Estimates for ideal, clean interfaces

Task: estimate the estimated r2SCAN+rVV10 result for a PmPo(100)/Hf(0001) stack.
Answer: work of separation per unit area 2.08 J/m2

Task: estimate the estimated r2SCAN+rVV10 result for a Co2Si(001)/LaNi2(100) stack.
Answer: work of separation per unit area 3.39 J/m2

Q: What does estimated r2SCAN+rVV10 give for a Nb3Sn(100)/Th2N2Te(101) stack (remark: this method failed a lab check: work of separation)?
A: The work of separation per unit area is 1.59 J/m2.

Q: What does estimated r2SCAN+rVV10 give for an Ac(111)/BaSiO3(001) stack (remark: this method failed a lab check: work of separation)?
A: The work of separation per unit area is 0.79 J/m2.

Q: What does estimated r2SCAN+rVV10 give for P63/mcm Y5Si3(10-10) on Fm-3m PbS(100) (remark: this method failed a lab check: work of separation)?
A: The work of separation per unit area is 2.4 J/m2.

Q: What does estimated r2SCAN+rVV10 give for a TiSi2(001) (Cmcm)/CrB4(100) stack?
A: The work of separation per unit area is 3.91 J/m2.

Q: What does estimated r2SCAN+rVV10 give for a TbMg(100)/SrS(100) stack (remark: this method failed a lab check: work of separation)?
A: The work of separation per unit area is 0.99 J/m2.

Task: estimate the estimated r2SCAN+rVV10 result for a Hf5Si3(10-10)/RuO2(100) stack.
Answer: work of separation per unit area 5.61 J/m2

Task: estimate the estimated r2SCAN+rVV10 result for a LaPb3(110)/NbGe2(10-10) stack.
Answer: work of separation per unit area 2.12 J/m2

Q: What does estimated r2SCAN+rVV10 give for P63/mmc Os(10-10) on I41/amd Mo2N(100)?
A: The work of separation per unit area is 4.69 J/m2.

Q: What does estimated r2SCAN+rVV10 give for a HoS(100)/cubic CdSe(100) stack (remark: this method failed a lab check: work of separation)?
A: The work of separation per unit area is 0.94 J/m2.

Q: What does estimated r2SCAN+rVV10 give for a zinc-blende BN(110)/LaNbO4(010) stack?
A: The work of separation per unit area is 1.58 J/m2.

Task: estimate the estimated r2SCAN+rVV10 result for an AlInP2(112) [zincblende (110)]/BaHI(001) stack.
Answer: work of separation per unit area 0.22 J/m2

Q: What does estimated r2SCAN+rVV10 give for a t-HfO2(100)/YBO3(100) stack?
A: The work of separation per unit area is 1.81 J/m2.

Task: estimate the estimated r2SCAN+rVV10 result for a PtGe2(101)/TmTl(111) stack.
Answer: work of separation per unit area 2.47 J/m2

Task: estimate the estimated r2SCAN+rVV10 result for an AcH2(111)/NiAl(111) stack.
Answer: work of separation per unit area 2.91 J/m2

Q: What does estimated r2SCAN+rVV10 give for Fm-3m Co2FeAl(111) on C2/m Nb6C5(110)?
A: The work of separation per unit area is 4.42 J/m2.

Task: estimate the estimated r2SCAN+rVV10 result for Pt(111) on Ti-ended Ti3SiC2(0001) (312 MAX structure) (remark: this method has passed no lab check, and failed one on pairs that react).
Answer: interface separation energy 6.2 J/m2

Task: estimate the estimated r2SCAN+rVV10 result for P63/mmc Mg(10-10) on P63mc AlN(0001)B (remark: this method failed a lab check: work of separation).
Answer: work of separation per unit area 2.23 J/m2

Q: What does estimated r2SCAN+rVV10 give for Im-3m Mo(110) on F-43m AlAs(110) (remark: this method failed a lab check: work of separation)?
A: The work of separation per unit area is 2.68 J/m2.

Q: What does estimated r2SCAN+rVV10 give for a TiAl(110)/TbHg(100) stack?
A: The work of separation per unit area is 2.61 J/m2.

Task: estimate the estimated r2SCAN+rVV10 result for P4/mmm TaRu(101) on Fd-3m Fe3O4(100).
Answer: work of separation per unit area 3.4 J/m2

Task: estimate the estimated r2SCAN+rVV10 result for P42/nmc ZrO2(101) on P-3m1 BaMg2P2(0001).
Answer: work of separation per unit area 1.19 J/m2

Q: What does estimated r2SCAN+rVV10 give for the interface between Ca(111) and La-terminated La2SiO5(010) (remark: this method failed a lab check: a work of adhesion's change between two substrates)?
A: The interface separation energy is 0.91 J/m2.

Q: What does estimated r2SCAN+rVV10 give for an Ir4Si5(001)/SiTe2(01-11) stack?
A: The work of separation per unit area is 1.62 J/m2.

Q: What does estimated r2SCAN+rVV10 give for a hexagonal Co(10-10)/Ta2Si(211) stack?
A: The work of separation per unit area is 4.77 J/m2.

Task: estimate the estimated r2SCAN+rVV10 result for a Ti2GaC(0001)/CaF2(110) stack (remark: this method failed a lab check: work of separation).
Answer: work of separation per unit area 0.98 J/m2

Q: What does estimated r2SCAN+rVV10 give for a ScS(100)/NdAlO3(01-12) stack (remark: this method failed a lab check: work of separation)?
A: The work of separation per unit area is 1.36 J/m2.

Task: estimate the estimated r2SCAN+rVV10 result for a ZrTe(10-10)/BaNb7O9(001) stack.
Answer: work of separation per unit area 0.84 J/m2

Q: What does estimated r2SCAN+rVV10 give for a NbIr3(100)/Na3OCl(100) stack (remark: this method failed a lab check: work of separation)?
A: The work of separation per unit area is 2.32 J/m2.

Q: What does estimated r2SCAN+rVV10 give for a Ti(10-10)/Ti3AlN(110) stack?
A: The work of separation per unit area is 4.28 J/m2.

Task: estimate the estimated r2SCAN+rVV10 result for P63/mmc Be(0001) on I4/mcm Mo5Si3(110).
Answer: work of separation per unit area 4.04 J/m2